Estimates, from a fitted model

# ML-estimated optical dielectric constant
BaBiTe2.99Se0.01 = 18
Mg$_{0.99}$Fe$_{0.01}$O = 2.9
Si$_{0.5}$B$_{0.5}$I$_3$ (space group P6$_3$/m) = 4.6
Pb$_{0.79}$Sn$_{0.21}$Se = 26
Ba7GeAg2SeS9 = 5.2
Al$_{0.86}$In$_{0.14}$N = 4.4
FeSe$_4$Yb$_2$ = 7.9
Al$_3$AsNiO$_5$Sn = 4.7
In$_{0.1}$Al$_{1.9}$MgSe$_4$ = 5.1
Ga$_3$Na$_3$PdSe$_8$ = 5.5
CsIrSe2 = 8
B$_4$Ba$_3$I$_2$O$_{14}$ = 3.1
GaKS$_2$ (space group C2/c) = 4.0
Ge0.91Ti0.01Sn0.01Bi0.08Te = 36
Al$_2$CN$_3$ = 3.7
Br$_4$Os = 6.2
FI = 4.4
CCr$_2$Cu$_2$S$_3$ = 11
AlAg2BiSe4 = 10
MgSb$_2$Se$_4$ = 11
LaMn$_2$O$_8$V = 5.1
Pb1.83Mg0.19Nb1.81O6.39 = 5.7
Ba$_3$Ga$_9$LaO$_{18}$ = 3.4
Fe$_{0.2}$Cu$_{0.8}$As$_2$S$_4$ = 8